None of the values below was calculated or measured; each is a machine-learned estimate of what the named method would yield. Some random noise has been added.

Question: For Ag(111) on rutile-structured SnO2(100) with boron impurities at 1.2e15 cm⁻² between them (remark: this method failed a lab check: a work of adhesion's change between two substrates), what is the interfacial work of separation in ML-estimated r2SCAN+rVV10? Answer: 1.46 J/m2.
We consider the interface between Ni(111) and delafossite-structured PtCoO2(01-12) containing 4.3e14 fluorine atoms per square centimetre (remark: this method has passed no lab check, and failed one on pairs that react), for which the ML-estimated r2SCAN+rVV10 interfacial work of separation is 1.7 J/m2.
The entry for NiAl(110) on tungsten carbide-structured MoC(10-10) with a sheet density of 9.5e14 nitrogen atoms per cm² where the two meet (remark: this method has passed no lab check, and failed one on pairs that react) records the ML-estimated r2SCAN+rVV10 relaxed work of separation (cost per unit area of detaching the film, with the impurity on the more favourable face) as about 2.7 J/m2.
As for Ga(010) bonded to molybdenum disilicide-structured WSi2(101) with a sheet density of 2.5e14 silicon atoms per cm² in between (remark: not checked against measurements), the work of separation (relaxed separated slabs minus the joined interface, per unit area, with the impurity on its preferred side) with ML-estimated r2SCAN meta-GGA comes out at 1.76 J/m2.
The ML-estimated r2SCAN+rVV10 relaxed separation work (lower of the values for leaving the impurity on the film or on the substrate) for Ba(110) deposited over boron at 12.6 atoms per nm² on N-ended antiperovskite-structured Ti3AlN(001) (remark: this method has passed no lab check, and failed one on pairs that react) is 2.6 J/m2.
For reference, the ML-estimated r2SCAN+rVV10 work of adhesion (energy per area to part the interface into relaxed surfaces, leaving the impurity where the energy is lower) for Cr(110) on C-ended tungsten carbide-structured WC(0001) with nitrogen impurities at 9.6e14 cm⁻² where the two meet (remark: this method has passed no lab check, and failed one on pairs that react) is 4.0 J/m2.
The entry for Sr(111) in contact with N-ended ε-Fe2N-structured Ta2N(-12-11) across an interface containing carbon at an areal density of 4.9 nm^-2 (remark: this method has passed no lab check, and failed one on pairs that react) records the ML-estimated r2SCAN+rVV10 relaxed separation work as 1.8 J/m2.
System: Sn(100)/V-ended 211 MAX-structured V2AlC(0001) with chlorine at 11.3 atoms per nm² between film and substrate (remark: this method has passed no lab check, and failed one on pairs that react); functional: ML-estimated r2SCAN+rVV10; relaxed adhesion energy (work per area to split the interface, minimized over which surface keeps the impurity): 0.6 J/m2.
ML-estimated r2SCAN meta-GGA relaxed separation work (lower of the values for leaving the impurity on the film or on the substrate) for the Ta(110)/rock salt-structured NaCl(001) junction incorporating sulfur at a dose of 5.2e14 cm^-2 (remark: not checked against measurements): 0.1 J/m2.
For reference, the ML-estimated r2SCAN+rVV10 relaxed film-substrate work of separation for the Sn(100)/Si3N4(0001) (β-silicon nitride type) interface after the addition of sulfur at a dose of 1.1e15 cm^-2 (remark: this method failed its lab check) is 1.2 J/m2.
